Estimated by a model fitted to DFT

According to ML-estimated DFT-HSE06, a Mg-on-Ga substitution neighboring an interstitial N atom in zinc-blende gallium(III) arsenide (remark: shallow levels aren't counted) has an acceptor level (0/−) above E_v of 0.71 eV.

According to estimated DFT-HSE06, a Sc-on-Si substitution neighboring an interstitial O atom in β-trisilicon tetranitride (remark: shallow levels aren't counted) has a donor level (+/0) above E_v of 0.24 eV.

According to estimated DFT-HSE06, a Ta-on-Hf substitution neighboring an interstitial Ni atom in baddeleyite-type hafnium dioxide (remark: shallow levels aren't counted) has an acceptor level (0/−) above E_v of 5.01 eV.

At the ML-estimated DFT-HSE06 level, an Au-on-Si substitution neighboring the Si vacancy in 4H-carborundum (remark: shallow levels aren't counted) shows a donor level (+/0) above E_v of 0.15 eV.

At the ML-predicted DFT-HSE06 level, a Ca-on-Sc substitution neighboring a Nb-on-Sc substitution in cubic scandium(III) oxide (No. 206) (remark: shallow levels aren't counted) shows a donor level (+/0) above E_v of 4.01 eV.

According to ML-estimated DFT-HSE06, Fe on Ga's site next to interstitial C in beta-Ga2O3 (C2/m) (remark: shallow levels aren't counted) has a double donor level (2+/+) above E_v of 2.1 eV.

At the ML-DFT-HSE06 level, a La-on-Zr substitution neighboring an interstitial K atom in monoclinic zirconium oxide (No. 14) (remark: shallow levels aren't counted) shows a double donor level (2+/+) above E_v of 0.3 eV.

According to ML-DFT-HSE06, a P-on-N substitution neighboring an interstitial Na atom in wurtzite aluminium nitride (remark: shallow levels aren't counted) has a transition level (+/−) above E_v of 5.34 eV.

According to ML-estimated DFT-HSE06, a Cd-on-In substitution neighboring an In-on-Zn antisite in monoclinic indium gallium zinc oxide (InGaZnO4) (No. 10) (modeled as an ordered alloy) (remark: shallow levels aren't counted) has a donor level (+/0) above E_v of 0.26 eV.

According to ML-predicted DFT-HSE06, a Ge-on-Al substitution neighboring a Te-on-O substitution in sapphire (aluminium oxide) (remark: shallow levels aren't counted) has a double donor level (2+/+) above E_v of 1.45 eV.

According to ML-predicted DFT-HSE06, an Y-on-Ga substitution neighboring the P vacancy in zinc-blende gallium(III) phosphide (No. 216) (remark: shallow levels aren't counted) has a transition level (+/−) above E_v of 1.1 eV.

At the ML-predicted DFT-HSE06 level, a P-on-Y substitution neighboring an interstitial Cu atom in cubic yttrium(III) oxide (No. 206) (remark: shallow levels aren't counted) shows a transition level (+/−) above E_v of 4.25 eV.

According to ML-DFT-HSE06, an interstitial Fe atom neighboring an interstitial N atom in diamond (carbon) (remark: shallow levels aren't counted) has a donor level (+/0) above E_v of 2.63 eV.

According to estimated DFT-HSE06, a Cd-on-Mg substitution neighboring an interstitial H atom in periclase (magnesia) (remark: shallow levels aren't counted) has a transition level (+/−) above E_v of 4.78 eV.

According to ML-DFT-HSE06, a Ga-on-B substitution neighboring an Y-on-B substitution in c-boron nitride (remark: shallow levels aren't counted) has a double donor level (2+/+) above E_v of 0.1 eV.

At the ML-estimated DFT-HSE06 level, Al on Zr's site next to Ca on Hf's site in HfZrO4 (Pc) (an ordered alloy) (remark: shallow levels aren't counted) shows a transition level (−/3−) above E_v of 1.71 eV.

At the ML-DFT-HSE06 level, a Mg-on-Ga substitution neighboring an interstitial Fe atom in wurtzite gallium(III) nitride (remark: shallow levels aren't counted) shows a double donor level (2+/+) above E_v of 0.76 eV.

At the ML-estimated DFT-HSE06 level, a substitutional In atom neighboring an interstitial N atom in diamond cubic elemental silicon (remark: shallow levels aren't counted) shows an acceptor level (0/−) above E_v of 1.12 eV.

According to ML-DFT-HSE06, a Br-on-Te substitution neighboring a C-on-Te substitution in zinc-blende cadmium(II) telluride (remark: shallow levels aren't counted) has a transition level (+/−) above E_v of 0.28 eV.

According to ML-predicted DFT-HSE06, a Cu-on-W substitution neighboring the S vacancy in 2H-tungsten disulphide (remark: shallow levels aren't counted) has a double acceptor level (−/2−) above E_v of 0.94 eV.

According to estimated DFT-HSE06, a Sc-on-W substitution neighboring a Zn-on-W substitution in 2H-tungsten(IV) selenide (No. 194) (remark: shallow levels aren't counted) has an acceptor level (0/−) above E_v of 0.42 eV.

At the ML-estimated DFT-HSE06 level, a Mo-on-Zn substitution neighboring interstitial Zn in cubic zinc(II) sulfide (remark: shallow levels aren't counted) shows a transition level (4+/3+) above E_v of 0.1 eV.

At the estimated DFT-HSE06 level, Ba on In's site next to O on P's site in zinc-blende InP (F-43m) (remark: shallow levels aren't counted) shows a donor level (+/0) above E_v of 0 eV.

According to ML-DFT-HSE06, a Se-on-O substitution neighboring a Zr-on-La substitution in rhombohedral lanthanum aluminum oxide (No. 167) (remark: shallow levels aren't counted) has a transition level (5+/3+) above E_v of 0.6 eV.

At the ML-estimated DFT-HSE06 level, Cd on In's site next to S on O's site in bixbyite In2O3 (Ia-3) (remark: shallow levels aren't counted) shows a transition level (+/−) above E_v of 2.02 eV.

At the surrogate DFT-HSE06 level, Be on Si's site next to N on O's site in alpha-quartz SiO2 (P3221) (remark: shallow levels aren't counted) shows a double donor level (2+/+) above E_v of 1.05 eV.

According to ML-predicted DFT-HSE06, a C-on-F substitution neighboring an interstitial vanadium atom in cubic calcium difluoride (remark: shallow levels aren't counted) has a transition level (7+/5+) above E_v of 2.99 eV.